In place of calculations or measurements, all entries below give a machine-learned model's estimate of what the named method would yield. Some random noise has been added.

The complex binding energy (> 0 is attractive) for neutral pair from neutral constituents obtained with surrogate HSE06 for a vacancy of Mo next to Sb on S's site in 2H-MoS2 (P63/mmc) is 1.5 eV.
Here the bulk-to-interface segregation energy for the a-TiZrO4/Ge(001) interface with interstitial Ta (remark: an idealized interface; a learned potential made the glass) is given by surrogate r2SCAN as about -6.8 eV.
The surrogate r2SCAN number for the relaxed work of separation of the Ba(110)/Ni2Si(210) junction incorporating 12.9 atoms/nm² of S (remark: not checked against measurements) is 0.2 J/m^2.
Note on one B atom in an interstitial position added to a single BV defect in diamond cubic Si (Fd-3m) (remark: all defects neutral): incremental interstitial binding energy with surrogate HSE06 is about 6.5 eV.
The surrogate r2SCAN prediction for the interface segregation energy (referenced to the dopant inside the semiconductor, negative if the best interface site attracts it) of the B_i defect at the interface of SiGe(110) with an overlayer of V (remark: an idealized interface) is -3.36 eV.
For the E_bind (energy released on pairing) for neutral defects for a pair made of a sodium substitutional on germanium and a tin substitutional on silicon in zinc blende SiGe (compositionally ordered alloy), the surrogate HSE06 value is 1.2 eV.
